Machine-learning estimates, not calculations

Crystal, Theory, Work of separation [J/m²]
C2/m Pt3Si(110) on Fm-3m LaSb(100), ML-r2SCAN+rVV10, 2.19
cubic La2O3(110) grown on orthorhombic SrHfO3(001), ML-r2SCAN+rVV10, 1.64